Surrogate-model predictions for materials that may not exist (not calculations)

Within ML-HSE, K3ZnNp2Ca9 (space group P-3m1) is found to have an estimated bandgap energy of 0.0 eV.
Within ML-r2SCAN, from the Fermi surface, Nd6Zn5 (space group Immm, no. 71) is found to have a ⟨ωp⟩ of 2.8 eV.
Within ML-r2SCAN+rVV10, amorphous B-Al-P-O (cation ratio B:Al:P = 53:24:23) (remark: a learned potential made the glass) is found to have a ΔE_form of -2.6 eV atom⁻¹.
The (12-30) surface of Ba7H12Br2 (space group P-6) was studied in ML-r²SCAN, where its valence band maximum below the vacuum level equals 4.6 eV.